# Machine-learning estimates for real and hypothetical materials (not first-principles results)

amorphous Al22.1Si9.9Sc6.1O62 by ML-r²SCAN with HSE06's shift (remark: a learned potential made the glass; this method failed a lab check) → estimated Tauc gap 6.1 eV
amorphous Si32.6B3.2O52.6N11.6 by ML-r²SCAN with HSE06's shift (remark: a learned potential made the glass; this method failed a lab check) → estimated Tauc gap 5.9 eV
amorphous Si27Ca9.5O63.5 by ML-r²SCAN with HSE06's shift (remark: a learned potential made the glass; this method failed a lab check) → estimated Tauc gap 6.7 eV
amorphous Ti24.9Zr5.4Al2Si1.3O66.3 by ML-r²SCAN with HSE06's shift (remark: a learned potential made the glass; this method failed a lab check) → estimated Tauc gap 4.1 eV
amorphous Si26.7La7.4Al3O51N12 by ML-r²SCAN with HSE06's shift (remark: a learned potential made the glass; this method failed a lab check) → estimated Tauc gap 5.5 eV
amorphous Si32.3Y3Ca2.7O42.1N19.8 by ML-r²SCAN with HSE06's shift (remark: a learned potential made the glass; this method failed a lab check) → estimated Tauc gap 5.2 eV
amorphous W96Ni4 oxide by ML-r²SCAN with HSE06's shift (remark: a learned potential made the glass; this method failed a lab check) → estimated Tauc gap 3.9 eV
non-crystalline SiO2-ZrO2-CaO-B2O3 (molar ratio 67:18.3:13.2:1.5) by ML-r²SCAN with HSE06's shift (remark: a learned potential made the glass; this method failed a lab check) → estimated Tauc gap 6.0 eV
amorphous germanium-antimony-tellurium-selenium (42 at.% Ge, 13 at.% Sb, 14 at.% Te and 31 at.% Se) by ML-r²SCAN with HSE06's shift (remark: a learned potential made the glass; this method failed a lab check) → estimated Tauc gap 0.5 eV
amorphous Sr90Hf10 oxynitride with 65% N by ML-r²SCAN with HSE06's shift (remark: a learned potential made the glass; this method failed a lab check) → estimated Tauc gap 2.3 eV
amorphous Ge41Si31Ga18In10 oxide by ML-r²SCAN with HSE06's shift (remark: a learned potential made the glass; this method failed a lab check) → estimated Tauc gap 4.4 eV
amorphous Hf25Si8.3O66.7 by ML-r²SCAN with HSE06's shift (remark: a learned potential made the glass; this method failed a lab check) → estimated Tauc gap 5.7 eV